According to ML-r2SCAN+U, rhombohedral Cu1 La3 O12 V2 (R3̄c) has a theoretical density of 5.42 g/cm^3.